A fitted model's guesses

ML-r²SCAN+rVV10 predicts that AgIn5Se8 (001) covered by Li2CN2 (101) has a d_min (film–substrate) of 2.23 Å.

ML-r²SCAN+rVV10 predicts that CaCl2 (010) covered by Cs2Se3 (010) has a d_min (film–substrate) of 3.07 Å.

ML-r²SCAN+rVV10 gives Fm-3m Cu(100) on Fm-3m SnC(100) a d_min (film–substrate) of 2.14 Å.

ML-r²SCAN+rVV10 predicts that P4/mmm SrNb4O6(001) on Pnma GdAlO3(100), fit 4 has a d_min (film–substrate) of 2.09 Å.

ML-r²SCAN+rVV10 predicts that SrTiO3 (110) covered by LiBr (100), lattice match 3 has a d_min (film–substrate) of 1.87 Å.

ML-r²SCAN+rVV10 gives LaOCl (001) covered by Bi2OS2 (001) a d_min (film–substrate) of 3.34 Å.

ML-r²SCAN+rVV10 predicts that Nb3Si2 (111) covered by ZrIr3 (111) has a d_min (film–substrate) of 2.36 Å.

ML-r²SCAN+rVV10 gives SrGa4 (112) covered by cubic TaN (100) a d_min (film–substrate) of 2.44 Å.

ML-r²SCAN+rVV10 predicts that BP (110) covered by CaS (100) has a d_min (film–substrate) of 2.23 Å.

ML-r²SCAN+rVV10 predicts that Cu2O (110) covered by MoSe2 (0001) has a d_min (film–substrate) of 2.32 Å.

ML-r²SCAN+rVV10 predicts that Gd3NbO7 (100) covered by CuCl (110) has a d_min (film–substrate) of 1.88 Å.

ML-r²SCAN+rVV10 predicts that Cu (100) covered by K2PtCl6 (100), lattice match 4 has a d_min (film–substrate) of 2.39 Å.

ML-r²SCAN+rVV10 predicts that Pd3Sn (111) covered by PbTe (110) has a d_min (film–substrate) of 2.71 Å.

ML-r²SCAN+rVV10 predicts that I-42m Cu2CdSiTe4(001) on R-3m Sr2NBr(0001) has a d_min (film–substrate) of 2.49 Å.

ML-r²SCAN+rVV10 predicts that Fdd2 Au2O3(100) on P42/mnm TiO2(101) has a d_min (film–substrate) of 1.88 Å.

ML-r²SCAN+rVV10 gives LiTl (100) covered by MoGe2 (001) a d_min (film–substrate) of 2.60 Å.

ML-r²SCAN+rVV10 predicts that YCuS2 (100) covered by MoB2 (01-12) has a d_min (film–substrate) of 2.07 Å.

ML-r²SCAN+rVV10 gives K2O (111) covered by Fe3Si (111) a d_min (film–substrate) of 1.89 Å.

ML-r²SCAN+rVV10 gives Pnma TiSi(210) on P3121 BaZnO2(10-12), fit 2 a d_min (film–substrate) of 1.77 Å.

ML-r²SCAN+rVV10 gives BaMgF4 (010) covered by hexagonal CdS (10-10) a d_min (film–substrate) of 2.37 Å.

ML-r²SCAN+rVV10 gives Pm-3m RuAl(110) on Fm-3m SrF2(111), fit 2 a d_min (film–substrate) of 2.01 Å.

ML-r²SCAN+rVV10 predicts that P-3m1 CaMg2Sb2(0001) on P-4m2 Ga2AsP(001) [zincblende (100)] has a d_min (film–substrate) of 2.55 Å.

ML-r²SCAN+rVV10 predicts that RbIO3 (11-20) covered by Pt (111) has a d_min (film–substrate) of 2.07 Å.

ML-r²SCAN+rVV10 gives CdSnP2 (110) covered by Sr2PdO3 (001) a d_min (film–substrate) of 2.04 Å.